1. InAs0.375P0.625/Zn0.0625Mg0.9375Se on GaSb(110): ML-HSE06+SOC (remark: this method failed a lab check) band offset CBM(Zn0.0625Mg0.9375Se) − CBM(InAs0.375P0.625) 1.0 eV